* Fd-3m ScNi2 (111) grown on R-3 NaBiO3 (0001): ML-r2SCAN+rVV10 (remark: this method failed a lab check) ideal work of separation (W_sep) 6.45 J m-2
* Pm-3m MgAg (100) grown on P4/mmm SrNb4O6 (001): ML-r2SCAN+rVV10 (remark: this method failed a lab check) ideal work of separation (W_sep) 1.33 J m-2
* Pnnm CaBr2 (110) grown on Fm-3m BaTe (100): ML-r2SCAN+rVV10 (remark: this method failed a lab check) ideal work of separation (W_sep) 0.33 J m-2
* Fm-3m SrF2 (110) grown on P4/nmm LaCuOSe (100): ML-r2SCAN+rVV10 (remark: this method failed a lab check) ideal work of separation (W_sep) 0.75 J m-2